Machine-learning estimates, not calculations

With ML-HSE06, we obtain for one Sc atom in place of a host Ti atom immediately neighbouring substitutional W on the Ti site in anatase (TiO2) an energy released by the reaction Sc_Ti(-1) + W_Ti(+2) → Sc_Ti–W_Ti(+1) of 0.25 eV. With ML-predicted HSE06, we obtain for a Mn interstitial paired with an O_i interstitial in monoclinic HfO2 [P21/c] a pair binding energy for a Fermi level at the conduction band's bottom of -0.07 eV. With ML-predicted HSE06, we obtain for a complex of B replacing a C atom and a H interstitial in diamond a pair binding energy (B_C(-1) + H_i(0) → B_C–H_i(-1)) of -0.21 eV. Calculations on an extra, interstitial hydrogen atom beside barium in place of one germanium atom in argutite (GeO2) with ML-predicted HSE06 yield a binding energy (positive if they attract) (between neutral defects) of 3.59 eV. Calculations on a Cl atom at an interstitial site next to an extra, interstitial O atom in zinc-blende InP with surrogate HSE06 yield a binding energy associated with Cl_i(-1) + O_i(0) → Cl_i–O_i(-1) of 0.38 eV. With ML-HSE06, we obtain for Hf on Ga's site next to Mn on Ga's site in wurtzite GaN [P63mc] (remark: shallow levels aren't counted) a thermodynamic +2/+1 level above the valence band of 0.41 eV. With surrogate HSE06, we obtain for one Ni atom in place of a host Al atom and the Sn-on-Al substitution on neighbouring sites in wurtzite AlN a fixed-charge binding energy (q = -2) of 0.04 eV. With estimated r2SCAN, we obtain for Nb_int [+5] in orthorhombic YF3 a rate-limiting migration barrier of 2.46 eV. Calculations on Hf(i) in charge state +4 in Si2N2O [Cmc21] (orthorhombic) with ML-r2SCAN yield a hopping barrier for long-range diffusion of 1.49 eV. With estimated HSE06, we obtain for tin at a calcium site next to interstitial nitrogen in CaF2 [Fm-3m] (remark: shallow levels aren't counted) a +2/+1 ionization level above the VBM of 2.71 eV. With ML-estimated HSE06, we obtain for a complex of Mn at an In site and an In atom at an interstitial site in bixbyite In2O3 a binding energy for E_F pinned at the host's own trapped hole's level of -0.7 eV. With estimated r2SCAN, we obtain for Sn_int in charge state +4 in Y3Al5O12 [Ia-3d] (garnet) a long-range migration barrier of 1.51 eV. Calculations on interstitial Nb atoms with charge +5 in SnO2 [P42/mnm] (rutile) with ML-HSE06 yield a long-range migration barrier of 1.22 eV. With estimated HSE06, we obtain for vacancy-mediated Se_O (V_O partner) carrying total charge 0 in Al2O3 [C2/m] (θ-phase) a migration barrier of 4.39 eV. Calculations on the +1 state of interstitially diffusing Sn in SiC [F-43m] (3C) with surrogate r2SCAN yield an energy barrier for diffusion (excluding formation) of 3.32 eV. With estimated HSE06, we obtain for a complex of one Fe atom in an interstitial position and the O monovacancy at nearest-neighbour separation in fluorite CeO2 (remark: shallow levels aren't counted) a thermodynamic +6/+5 level above the valence band of 0.59 eV. With ML-estimated HSE06, we obtain for germanium in place of one zinc atom next to a zinc vacancy in InGaZnO4 [P2/m] (an ordered alloy) a binding energy for E_F pinned at the valence band's top of -0.74 eV. Calculations on a single Si atom replacing Ga paired with the Mo-on-Ga substitution at nearest-neighbour distance in β-Ga2O3 with estimated HSE06 (remark: shallow levels aren't counted) yield a +3/+2 thermodynamic level (from VBM) of 1.78 eV. With ML-HSE06, we obtain for Sc on Zr's site next to interstitial Fe in Hf0.5Zr0.5O2 in hafnia's polar orthorhombic form, with Hf and Zr in alternate (001) planes an energy lowering upon pairing, Sc_Zr(-1) + Fe_i(+1) → Sc_Zr–Fe_i(0) of 0.38 eV. With ML-estimated HSE06, we obtain for the nearest-neighbour pair of one Mg atom in place of a host Si atom and Y substituting for Si in zircon-type HfSiO4 (remark: shallow levels aren't counted) a +2/+1 ionization level above the VBM of 0.46 eV. With ML-predicted HSE06, we obtain for an interstitial vanadium atom paired with an interstitial vanadium atom in Si-I an association energy for (vanadium<sub>i</sub>–vanadium<sub>i</sub>)<sup>0</sup> formed from vanadium<sub>i</sub><sup>0</sup> + vanadium<sub>i</sub><sup>0</sup> (positive means attraction) of 1.5 eV. With ML-HSE06, we obtain for As on Zn's site next to Ga on Zn's site in wurtzite ZnO a pair binding energy at total charge +2 of -0.4 eV. Calculations on the C_S-Li_i complex in 2H-MoS2 [P63/mmc] with ML-HSE06 yield a pair binding energy at total charge -1 of 1.71 eV. Calculations on the Hf_Sn substitutional defect adjacent to an interstitial C atom in alpha-SnO [P4/nmm] with ML-predicted HSE06 (remark: shallow levels aren't counted) yield an energy of the +2/0 transition above the valence band top of 0.44 eV. Calculations on mobile interstitial Bi carrying total charge +3 in GaSb [F-43m] (zinc-blende) with ML-estimated r2SCAN yield an energy barrier for diffusion (excluding formation) of 1.37 eV. Calculations on S substituting for O beside a Ba atom occupying a Si site in alpha-quartz SiO2 [P3221] with ML-HSE06 (remark: shallow levels aren't counted) yield a transition level above valence band (+2/+1) of 1.55 eV. With ML-estimated HSE06 hybrid DFT, we obtain for indium at the zirconium position adjacent to the vanadium interstitial in monoclinic ZrO2 [#14] a binding energy (positive if they attract) (In_Zr(-1) + vanadium_i(0) → In_Zr–vanadium_i(-1)) of 0.27 eV. Calculations on the 1NN complex of the W vacancy with a single Mn interstitial in 2H-WS2 with ML-estimated HSE06 yield a binding energy evaluated at the valence band's top of 2.19 eV. With surrogate r2SCAN, we obtain for Mg_N + V_N complex in rock-salt ZrN a migration barrier of 3.76 eV. With ML-HSE06, we obtain for a complex of W occupying one Cd site and Al on the Cd sublattice at nearest-neighbour separation in sphalerite-type CdTe a pair binding energy for a Fermi level at the valence band's top of -0.42 eV. Calculations on the Fe_i defect adjacent to interstitial Na in h-BN [P63/mmc] with surrogate HSE06 yield a binding energy at E_F = the conduction band's bottom of 2.36 eV.